These calculated values have been blurred a little, so none is exact.

According to approximate r²SCAN with HSE06 band edges, the p-type Schottky barrier height for c-BN (001) with a Mg overlayer (remark: this method failed its lab check) equals about 2.71 eV.
When the gallium dopant replacing silicon at site 1 of atomic plane 3 (coordinated by 4 Si) at the interface between silicon and amorphous Ti$_{0.33}$Si$_{0.67}$, sample 1 is treated with approximate r²SCAN (VASP, relaxed), the ΔΦ$_{Bn}$ is 0.31 eV.
Approximate HSE puts the binding energy (C$_\text{O}^{••}$ + Mo$_\text{In}^{•}$ → (C$_\text{O}$-Mo$_\text{In}$)$^{•••}$, positive = bound) for C on O's site next to Mo on In's site in bixbyite In2O3 (Ia-3) (remark: a level of C_O–Mo_In may be missing) at about 0.79 eV.
According to approximate HSE, the binding energy (neutral defects, positive = bound) for N$_\text{O}$-V$_\text{La}$ in hexagonal La$_{2}$O$_{3}$ (remark: the host may rearrange around N_O–v_La(0); the host may rearrange around v_La(0)) equals 4.19 eV.
